These calculated values have been blurred a little, so none is exact.

The short answer is that the approximate HSE binding energy of the complex (> 0 is attractive) for neutral pair from neutral constituents for the H_i–P_Si center in 4H-SiC is about 2.15 eV.
Modelling Mn migration by the vacancy mechanism in Co (P63/mmc, hcp, on Co's site, paired with a vacancy of Co) with approximate r²SCAN, one finds that the highest saddle-point energy for solute jumps is about 0.4 eV.
Entry for a vacancy of O next to interstitial H in HfZrO4 (Pc, an ordered alloy) (remark: the atom fills the vacancy): approximate HSE binding energy of the complex (> 0 is attractive) for neutral pair from neutral constituents = about 3.0 eV.
Method: approximate r²SCAN; property: (2+/+) defect level above the top of the valence band; structure: the H_i–Zn_Cu center in cuprite Cu2O; value: about -0.3 eV.
Property: metastable (4+/3+) defect level below the bottom of the conduction band; system: the Sn_Hf–C_O center in monoclinic HfO2; approximate HSE value: 3.16 eV.
According to approximate HSE, the highest saddle-point energy for solute jumps for the S–vacancy pair moving on the O sublattice in O1 Sn1 (P4/nmm, tetragonal, q=+2) equals about 0.5 eV.
We consider N migration by the vacancy mechanism in Y3Al5O12 (Ia-3d, garnet, on O's site, paired with a vacancy of O, charge -1) (remark: At the highest saddle the closed shell isn't the lowest electronic state), for which the approximate r²SCAN upper-bound migration barrier for 3D percolation is about 3.8 eV.
The ΔE_seg per defect obtained with approximate LDA (Quantum ESPRESSO, on a learned potential's structure, mesh ang: 48) for a Σ = 3 (111) boundary in iridium with one P_Ir per 3× cell at the site of large free volume is about -0.64 eV.
When the Y_Ge–P_Ge center in quartz-type GeO2 is treated with approximate HSE, the (+/0) defect level above the top of the valence band is about 0.8 eV.
As for Si migration by the vacancy mechanism in GaN (P63mc, wurtzite, on Ga's site, paired with a vacancy of Ga, charge -2), the highest saddle-point energy for solute jumps with approximate r²SCAN comes out at 3.60 eV.
The table lists the approximate r²SCAN upper-bound migration barrier for 3D percolation for W_i diffusion in O2 Sn1 (P4_2/mnm, rutile, q=+6) (remark: r2SCAN's barrier changed by -0.32 eV from the smaller supercell to the larger, so it may not be converged in the cell's size; In r2SCAN another form that isn't compact lies up to 0.2 eV below the one that the barrier counts from; The lowest form's or the saddle's largest moves, in the smaller cell and then in HSE06, add up to over 0.8 Å, so HSE06's value is less sure) as about 1.6 eV.
Turning to the Zn_Sn–In_Sn center in cassiterite (SnO2) (remark: the host may rearrange around In_Sn–Zn_Sn(0)), the approximate HSE binding energy of the complex (> 0 is attractive) for neutral pair from neutral constituents amounts to 1.07 eV.
The approximate r²SCAN+rVV10 prediction for the ideal work of separation of tantalum(110) on a Mo-terminated molybdenum diboride (0001) substrate (remark: this method failed its lab check) is about 5.03 J m⁻².
Question: For Cl on O's site next to Ga on Zr's site in monoclinic ZrO2 (P21/c), what is the metastable (-/2-) defect level above the top of the valence band in approximate HSE? Answer: about 5.1 eV.
Entry for a nickel(100) (Fm-3m)/PrSF(001) (P4/nmm) Schottky contact (remark: this method failed a lab check: a barrier's change between two metals on one substrate; 4f levels left out): approximate r²SCAN+rVV10 with HSE06 band edges electron injection barrier = about 0.06 eV.
The approximate r²SCAN result for the ΔE_seg per defect of a Σ17(530) copper grain boundary with carbon in interstice 2 and oxygen replacing the host atom at the compact site is -1.3 eV.
